Predictions of a model fitted to DFT for materials that may not exist:

Within ML-r2SCAN shifted to the HSE06 gap, Cs2KIn3F12 (space group R-3m) is found to have a threshold energy for direct absorption of 10 per micrometer of 7.6 eV.
K3 Sb1 Se4 (space group R3c) (T = 300 K) was studied in ML-r2SCAN+rVV10, where its frequency at which the normalised accumulated lattice thermal conductivity reaches 50% equals 30 cm-1.
Within ML-HSE06, Cs2 Mn1 Se2 (space group Ibam) is found to have an estimated electronic band gap Eg with SOC included of 3.2 eV.
Within ML-r2SCAN+rVV10, Cr1 Se4 Sr1 (space group C2/m) is found to have a largest gap in the phonon spectrum of 38 cm-1.
Al1 Au8 In2 (space group P21) was studied in ML-r²SCAN, where its volume-normalized absorption cross section of a small nanosphere in water (400–700 nm) equals 16 μm²/μm³.
Within ML-r²SCAN, Ni3 Zr5 (space group Cmmm) is found to have a spin polarisation P(EF) of 0 %.
ScRhSe3 (space group Pnma) was studied in ML-HSE06, where its estimated minimum vertical gap between the valence and conduction bands equals 1.3 eV.
Within ML-r²SCAN, Ba3 La1 Mg4 (space group P4/mmm) is found to have a wavelength of the reflectance dip of 622 nm.
Ge1 Pd1 Ru1 Sb2 (space group P4/nmm) was studied in ML-r²SCAN, where its Pugh ratio (K/G) equals 3.0.
Within ML-r²SCAN, Au6 In5 (space group Cmmm) is found to have an interband ε2 at 1.5 eV of 29.
F3 H7 O1 S2 Ti5 (space group P-1) was studied in ML-r2SCAN+rVV10 shifted to the HSE06 gap, where its n∞ equals 2.8.
F5 O15 Re2 Sc5 W3 (space group Ama2) was studied in ML-r²SCAN, where its wavenumber ν̃ of the most intense IR line equals 487 cm-1.
Mg2InTaN4 (space group Pc) was studied in ML-r²SCAN, where its magnetization M equals 0.00 μB per atom.
Within ML-r2SCAN+rVV10 and r2SCAN, Bi1 Cs1 (space group P212121) is found to have a maximum thickness-mode electromechanical coupling coefficient k_t² of 0.2 %.
Cl6 K1 Mn1 Rh1 (space group P312) was studied in ML-r2SCAN+U+rVV10, where its volume scaling exponent of the magnetic moment equals 0.1.
Within ML-r2SCAN with HSE06 band edges, a Sc vacancy (VSc) in Br1 O2 Sc1 Sr1 (space group Cmcm) (growth conditions giving the lowest defect formation energy) (remark: further charges may be stable) is found to have a defect formation energy at the valence band maximum (q = +2) of 3.5 eV.
FrP2IO8 (space group C2/m) was studied in ML-r2SCAN shifted to the HSE06 gap with spin–orbit coupling, where its Abbe no. equals 14.
Within ML-r2SCAN+rVV10, Cu1 Te4 V2 (space group Fd-3m) is found to have a longitudinal sound velocity vL of 3.9 km s⁻¹.
TiNi2Mg (space group Pmma) was studied in ML-r²SCAN, where its tensile modulus equals 129 GPa.
Within ML-r²SCAN, Ag5 Au1 Se2 (space group Pbam) is found to have an unscreened free-carrier plasma energy ħω_p of 2.7 eV.
NaRb3(SeH)2I2 (space group R-3m) was studied in ML-r2SCAN+rVV10, where its tensile modulus equals 17 GPa.
Ba2 Ni1 Pd3 Sb4 (space group P-4m2) was studied in ML-r²SCAN, where its electronic density of states at the Fermi level N(EF) equals 0.56 per eV per atom.
Within ML-r2SCAN+rVV10, Bi1 O1 Sr3 (space group Pm-3m) is found to have a volume-normalized absorption cross section of a small nanosphere in water (400–700 nm) of 6.9 μm²/μm³.
Ga1 Mg2 Sr2 (space group C2/c) was studied in ML-r²SCAN, where its daylight transmittance of a 10 nm film equals 32 %.
Within ML-r²SCAN, a neutral P vacancy in GaP (space group Pnma) (P-rich) is found to have a formation energy before relaxation of 3.7 eV.
As2 Ca1 O8 Zn2 (space group P-1) was studied in ML-r²SCAN, where its Debye sound velocity vD equals 2.9 km s⁻¹.
Within ML-r2SCAN+rVV10, ThO2 (space group Cmmm) (at 300 K) is found to have a thermal-conductivity-weighted median phonon group velocity of 2.9 km s⁻¹.
Within ML-r²SCAN, Au1 Ga6 Ru5 (space group Immm) is found to have a wavelength of the reflectance dip of 643 nm.
Within ML-r²SCAN, Ag1 S1 Se1 Y1 (space group P21) is found to have a highest e31,f under substrate clamping of 0.33 C/m2.
Mo3 Sc1 Se8 Tc3 (space group R3) was studied in ML-r2SCAN+rVV10, where its tensile modulus equals 111 GPa.
Within ML-r2SCAN with spin–orbit coupling, Cs1 F4 Sc1 (space group P-62m) is found to have a spin splitting of the conduction band of 0 meV.
Within ML-r²SCAN, As1 Te3 V3 (space group P63/m) is found to have a volume-normalized absorption cross section of a small nanosphere in water (400–700 nm) of 12 μm²/μm³.